Machine-learning estimates, not calculations

Calculations on Fd-3m LaRu₂(111) on R-3c GaF₃(0001) with ML-r²SCAN+rVV10 (remark: this method failed a lab check: work of separation) yield a work of separation of 3.23 J/m². Calculations on Pm-3m SrTl(111) on P6/mmm NbB₂(0001) with ML-r²SCAN+rVV10 yield a work of separation of 2.51 J/m².